# Surrogate-model predictions (not simulated directly)

Calculations on NaHoPo₂ (R3̄m) with ML-r2SCAN+rVV10 yield a hole eff. mass of 0.4 m0.

With ML-r2SCAN, we obtain for Tl3AlBr2F6 (C2/m) a hole eff. mass of 1.1 m0.

Calculations on Sr₉CdO₁₀ (C2/m) with ML-r2SCAN yield a hole eff. mass of 3.0 m0.

With ML-r2SCAN, we obtain for Ag8TiTe6 (Pna21) a hole eff. mass of 0.9 m0.

With ML-r2SCAN+U, we obtain for Li7Nb2V2O20 (P-1) a hole eff. mass of 12 m0.

With ML-r2SCAN+rVV10, we obtain for Sr₅LuTlS₄O₃ (I4/mmm) a hole eff. mass of 0.5 m0.

Calculations on ZnMn2O4 (Cc) with ML-r2SCAN+U yield a hole eff. mass of 3.1 m0.

With an ML model of a calculation of effective masses (r2SCAN on HSE06's structure, without spin-orbit coupling), we obtain for NaZn₂BS₄ (Pna2₁) a ⟨mh*⟩ of 1.5 m0.

Calculations on InMnPdF₆ (Cm) with ML-r2SCAN+U+rVV10 yield a hole eff. mass of 4 m0.

With ML-r2SCAN, we obtain for ordered Ge₀.₄₃₇₅Si₀.₅₆₂₅ (Pm) a hole eff. mass of 0.27 m0.

Calculations on LiSr₂MnH₆ (Fm3̄m) with ML-r2SCAN yield a hole eff. mass of 15 m0.

Calculations on Cs5Na5Pa2O10 (C2/c) with ML-r2SCAN yield a hole eff. mass of 7 m0.

With ML-r2SCAN, we obtain for Ta₂O₅ (tantalum(V) oxide) (C2) a hole eff. mass of 2.3 m0.

Calculations on Rb₃YMgHg₃Se₇ (Cmcm) with ML-r2SCAN+rVV10 yield a hole eff. mass of 1.0 m0.

With ML-r2SCAN+rVV10, we obtain for Ag₆MgBr₈ (Fm3̄m) a hole eff. mass of 0.9 m0.

With ML-r2SCAN+rVV10, we obtain for YBiTe₂Br₇ (C2) a hole eff. mass of 5 m0.